Machine-learning estimates, not calculations

β-Ga2O3, first-neighbour pair formed by one Fe atom in place of a host Ga atom and the Fe-on-Ga substitution / estimated HSE06 / binding energy of the pair in charge state +1 0.13 eV
HfZrO4 (Pc), single Al atom replacing Hf with the Li-on-Zr substitution as its nearest neighbour, an ordered alloy / ML-HSE06 / energy gain upon Al_Hf(-1) + Li_Zr(-1) → Al_Hf–Li_Zr(-2) 0.71 eV
MgO (Fm-3m), B replacing a Mg atom paired with a C atom occupying an O site / ML-HSE06 / binding energy (positive if they attract) (between neutral defects) 4.82 eV
α-quartz SiO2, Ag_Si-F_i complex / surrogate HSE06 / energy lowering upon pairing, Ag_Si(-2) + F_i(-1) → Ag_Si–F_i(-3) -0.55 eV